Estimates from a network trained on simulations for real and hypothetical materials:

ML-DFT-r2SCAN run on ErTa6Mn15 (P-1) finished: resistivity times mean free path = 36 ×10⁻¹⁶ Ω m²
ML-DFT-r2SCAN run on V5Ga6Ge (R-3m) finished: mean sound speed = 3.7 km/s
ML-r²SCAN+rVV10 run on Ba3Bi2 (I-42d) finished: hole mass (along c) = 0.6 m_e
ML-r²SCAN+rVV10 run on Sr8Bi5Sb (I-4) finished: rms Fermi velocity = 2.3 ×10⁵ m/s
ML-DFT-r2SCAN run on Sc5Co4Al (P4/mmm) finished: interband ε2 (3 eV) = 18
ML-DFT-r2SCAN run on Ti4AuZn (P4/mmm) finished: interband ε2 (2 eV) = 28
ML-DFT-r2SCAN run on Li2Mg2Ti4O11 (P-1) finished: minimum lattice thermal conductivity = 1.8 W/(m K)
ML-DFT-r2SCAN run on Rb2Ba2O3 (R-3m) finished: hole density of states mass = 5 m_e
ML-r²SCAN+rVV10 run on Y7CoI12 (R-3) finished: distance to the next valence band of its spin = 0.02 eV
ML-r²SCAN+U and HSE06 run on MgLiMn2Si4O12 (C2/m) finished: strongest infrared line's intensity = 2272 km/mol
ML-DFT-r2SCAN run on LaCu6Al2 (P4/mmm) finished: universal anisotropy index = 2.3